Surrogate-model predictions

Pnma Nb2C(100) on Cmcm CaAg(001) | ML-estimated r2SCAN+rVV10 | interfacial work of separation 2.17 J/m²
Zr(0001)/CaMg2Sb2(0001) | ML-estimated r2SCAN+rVV10 (remark: this method failed a lab check: work of separation) | interfacial work of separation 1.64 J/m²
Cmcm YSi(001) on Cmcm ZrSi(111) | ML-estimated r2SCAN+rVV10 | interfacial work of separation 1.94 J/m²
NbSe2(0001)/AgScSe2(10-12) | ML-estimated r2SCAN+rVV10 (remark: this method failed a lab check: work of separation) | interfacial work of separation 0.43 J/m²
CuZn(110) on GeO2(0001) (quartz structure) | ML-estimated r2SCAN+rVV10 (remark: this method failed a lab check: a work of adhesion's change between two substrates) | interfacial work of separation 0.4 J/m²
CdCN2(11-20)/CdF2(110) | ML-estimated r2SCAN+rVV10 | interfacial work of separation 0.91 J/m²
TiC(100)/TlCl(100) | ML-estimated r2SCAN+rVV10 (remark: this method failed a lab check: work of separation) | interfacial work of separation 0.28 J/m²
NbSb2(10-1)/CoPt(100) | ML-estimated r2SCAN+rVV10 | interfacial work of separation 3.03 J/m²
Cmcm Pd3S(111) on C2/m Ga4GeO8(20-1) | ML-estimated r2SCAN+rVV10 (remark: this method failed a lab check: work of separation) | interfacial work of separation 0.93 J/m²
I-4 Ti3Ge(101) on Cmcm Hf3AlN(001) | ML-estimated r2SCAN+rVV10 | interfacial work of separation 3.63 J/m²
Pmmn Cu3Sn(001) on I4/mmm Sr3Ti2O7(001) | ML-estimated r2SCAN+rVV10 (remark: this method failed a lab check: work of separation) | interfacial work of separation 0.69 J/m²
Ni(001) on Bi2O3(−101) (bismite structure) | ML-estimated r2SCAN+rVV10 (remark: this method failed a lab check: a work of adhesion's change between two substrates) | interfacial work of separation 1.41 J/m²
YIr2(111)/TaSi2(0001) | ML-estimated r2SCAN+rVV10 | interfacial work of separation 4.03 J/m²
Pm-3m HfRu(100) on P63/mmc Tc(0001) | ML-estimated r2SCAN+rVV10 | interfacial work of separation 4.73 J/m²
Fm-3m Pd(110) on R-3 CaSnO3(10-14) | ML-estimated r2SCAN+rVV10 (remark: this method failed a lab check: work of separation) | interfacial work of separation 1.53 J/m²
MgF2(110)/CaBr2(010) | ML-estimated r2SCAN+rVV10 | interfacial work of separation 0.85 J/m²
InSe(0001) [P6_3/mmc]/BeO(10-10) | ML-estimated r2SCAN+rVV10 | interfacial work of separation 0.29 J/m²
ZrNi3(10-10)/RbTmO2(10-11) | ML-estimated r2SCAN+rVV10 (remark: this method failed a lab check: work of separation) | interfacial work of separation 1.53 J/m²
NdPt2(100)/FeCo(110) | ML-estimated r2SCAN+rVV10 | interfacial work of separation 3.45 J/m²
Zr3Te(110)/LaCu2(10-11) | ML-estimated r2SCAN+rVV10 | interfacial work of separation 2.81 J/m²
Ir2Si(001)/IrGe4(0001) | ML-estimated r2SCAN+rVV10 | interfacial work of separation 3.3 J/m²
P63mc MoN(10-10) on Fm-3m Au(100) | ML-estimated r2SCAN+rVV10 | interfacial work of separation 2.34 J/m²
HfTe2(0001)/NaHoS2(10-11) | ML-estimated r2SCAN+rVV10 (remark: this method failed a lab check: work of separation) | interfacial work of separation 0.24 J/m²
ZnSe(111)A/AlP(111)A | ML-estimated r2SCAN+rVV10 | interfacial work of separation 1.03 J/m²